{"formula": "Ir8Ti3(113) slab", "sg": "C2/m", "xc": "ML-RPBE", "RPBE adsorption energy of H [eV]": -0.65}
{"formula": "Tl2CdCr2O8·2H2O", "sg": "P-1", "xc": "ML-r2SCAN", "remark": "without LO-TO splitting", "highest-frequency Γ mode without LO–TO splitting [cm^-1]": 3383}
{"formula": "Si2P2H7(111) slab", "sg": "C2/m", "xc": "ML-r2SCAN", "ionization potential [eV]": 5.99}
{"formula": "Ni2HfMg", "sg": "Fm-3m", "case": "(110) surface", "xc": "ML-RPBE", "energy of adsorption of CO (GGA-RPBE) [eV]": -1.65}
{"formula": "LaScO3/AgNbO3 on SrTiO3(001)", "xc": "an ML model of a dielectric-dependent hybrid+SOC", "remark": "this method failed a lab check", "valence band offset E_v(LaScO3) − E_v(AgNbO3) [eV]": -0.83}
{"formula": "Sr2AgF7", "sg": "P21", "xc": "ML-HSE06", "estimated energy band gap [eV]": 2.49}
{"formula": "AuCo2Al4", "sg": "R-3m", "case": "(10-14) surface", "xc": "ML-RPBE", "energy of adsorption of OH (GGA-RPBE) [eV]": -0.82}
{"formula": "a-Ti23.6La10.2Sc1.4O64.7", "xc": "ML-HSE06", "remark": "a learned potential made the glass", "estimated bandgap with tail states [eV]": 4.29}
{"formula": "Fe5Ge2(001) slab", "sg": "C2/m", "xc": "ML-RPBE", "RPBE adsorption energy of H [eV]": -0.27}
{"formula": "Zn3In7", "sg": "Im-3m", "xc": "ML-r2SCAN", "room-temperature resistivity [μΩ cm]": 14.2}
{"formula": "GaYBa2Te5", "sg": "Cmc21", "xc": "ML-r2SCAN", "r2SCAN electronic dielectric constant": 7.59}
{"formula": "Sn2Mg2Sc", "sg": "Cmcm", "xc": "ML-r2SCAN", "bulk modulus K [GPa]": 60}
{"formula": "Ag6Se2S", "sg": "C2/c", "case": "vacancy on the S sublattice", "xc": "ML-r2SCAN with HSE06 band edges", "remark": "further charges may be stable", "(−/0) level relative to the valence band maximum [eV]": 0.96}
{"formula": "Hf3Te2(001) (I4/mmm)/TiS2(0001) (P-3m1)", "xc": "ML-r2SCAN+rVV10 with HSE06 band edges", "remark": "this method failed a lab check", "Φ_Bn [eV]": 0.23}
{"formula": "Tc impurity in Cu at T = 850 K", "xc": "ML-r2SCAN", "ΔG_seg at grain boundaries [eV]": -0.29}
{"formula": "CaFe3O13As3", "sg": "P21/m", "xc": "ML-HSE06", "clamped-ion dielectric permittivity ε(∞)": 3.61}
{"formula": "a-Si20.9Zn11.9Sn4.5O62.7", "xc": "ML-r2SCAN+rVV10", "remark": "a learned potential made the glass", "Young's modulus E [GPa]": 73}
{"formula": "CaGeV2O8", "sg": "I-4m2", "case": "vacancy on the O sublattice", "xc": "ML-r2SCAN with HSE06 band edges", "remark": "further charges may be stable", "(0/+) level relative to the valence band maximum [eV]": 3.60}
{"formula": "MgPbSe2", "sg": "I-42d", "xc": "ML-r2SCAN+rVV10", "formation enthalpy [eV/atom]": -0.93}
{"formula": "Pt (platinum)", "sg": "Fm-3m", "case": "isolated Ba solute atom", "xc": "ML-r2SCAN", "solution enthalpy referenced to the pure solute element [eV]": 1.43}
{"formula": "Ni(001) on Mo2C(110) (ζ-Fe2N structure)", "xc": "ML-r2SCAN+rVV10", "remark": "this method failed a lab check", "W_sep [J m⁻²]": 4.41}
{"formula": "IrPTe", "sg": "P213", "case": "T = 300 K", "xc": "ML-r2SCAN", "lattice contribution to thermal conductivity in the isotopically pure limit [W/(m·K)]": 36}
{"formula": "Ti(10-11) (P63/mmc)/LaYO3(100) (Pnma), fit 2", "xc": "ML-r2SCAN+rVV10 with HSE06 band edges", "remark": "this method failed a lab check", "Φ_Bn [eV]": 1.55}
{"formula": "a-Si17.6Ti15.2Sc1.7O60.3N5.2", "xc": "ML-r2SCAN", "remark": "a learned potential made the glass", "ΔE_form [eV/atom]": -2.81}
{"formula": "Ca2SrBaTe4", "sg": "P2/m", "case": "T = 300 K", "xc": "ML-r2SCAN+rVV10", "lattice contribution to thermal conductivity in the isotopically pure limit [W/(m·K)]": 4.6}
{"formula": "Ni4Co2TiMg9", "sg": "P6mm", "xc": "ML-r2SCAN", "formation enthalpy [eV/atom]": -0.06}
{"formula": "Cu6In18Pa9B5", "sg": "P-4m2", "xc": "ML-PBEsol", "bulk modulus K [GPa]": 98}
{"formula": "GaTlP2", "sg": "R3m", "case": "vacancy on the Tl sublattice, optimal growth conditions for forming the defect", "xc": "ML-r2SCAN with HSE06 band edges", "remark": "further charges may be stable", "defect formation enthalpy with the Fermi energy at midgap [eV]": 1.55}
{"formula": "YBi5Ti3WO18", "sg": "P1", "case": "(1-10) surface", "xc": "ML-r2SCAN", "surface energy γ [J m⁻²]": 0.90}
{"formula": "amorphous Sr0.6Zr0.4O1.4 on Si", "xc": "ML-r2SCAN with hybrid band edges", "remark": "a learned potential made the glass; this method failed a lab check", "conduction band offset E_c(Sr0.6Zr0.4O1.4) − E_c(Si) [eV]": 1.37}
{"formula": "RbLaMg3Hg3Se8", "sg": "I4/mcm", "xc": "ML-r2SCAN+rVV10", "average electron effective mass [mₑ]": 0.260}
{"formula": "Tl2TeI6", "sg": "Fm-3m", "xc": "ML-HSE06", "clamped-ion dielectric permittivity ε(∞)": 6.74}